Neural-network predictions (not calculations):

* orthorhombic WNbRbO<sub>6</sub> in Imma: ML-r²SCAN mean linear CTE at 300 K 6.9 ppm/K
* orthorhombic CoV<sub>3</sub>N in Cmcm: ML-r²SCAN mean linear CTE at 300 K 7.5 ppm/K
* orthorhombic MoAgNaO<sub>4</sub> in Imma: ML-r²SCAN mean linear CTE at 300 K 16.4 ppm/K
* orthorhombic FeNbB in Cmcm: ML-r2SCAN, quasi-harmonic to first order α<sub>V</sub>/3 at 300 K (r2SCAN) 6.1 ppm/K